Machine-learning estimates, not calculations

Task: estimate the surrogate r²SCAN+rVV10 result for R3m KBrO3(11-20) on Fm-3m Cs2SnCl6(111).
Answer: work of separation 0.25 J/m²

Q: What does surrogate r²SCAN+rVV10 give for the V2AlC(0001)/Ir3Si(001) interface?
A: The work of separation is 6.47 J/m².

Task: estimate the surrogate r²SCAN+rVV10 result for Ni(111) on Ti-ended Ti5Si3(0001) (Mn5Si3 structure) (remark: this method has passed no lab check, and failed one on pairs that react).
Answer: work of separation 3.79 J/m²

Task: estimate the surrogate r²SCAN+rVV10 result for C2/m Ga2O3(100) on C2/c Ba2ZnO3(001).
Answer: work of separation 1.15 J/m²